A fitted model's guesses for known or invented materials

rhombohedral cesium niobate in R-3c by ML-r²SCANh => static εr 27.7